According to ML-r2SCAN with HSE06 band edges, a V_Fe center in triclinic strontium iron oxide (Sr2Fe3O8) (space group P-1, triclinic) (remark: further charges may be stable) has a transition level ε(1+/0) measured from the VBM of 0.95 eV.
According to ML-r2SCAN+rVV10, amorphous Y50Si17Hf17Ta16 oxide (remark: a learned potential made the glass) has an energy of formation from the elements of -3.58 eV/atom.
According to ML-RPBE, the (111) surface of Bi2Mn3InN11 (space group Pn-3) has a RPBE-calculated chlorine adsorption energy ΔE_Cl* of -0.58 eV.
At the ML-PBE0 level, monoclinic Cs3K2Sr2Ta2Te8F3 (space group P21/c, monoclinic) shows a formation energy from the elements of -1.66 eV/atom.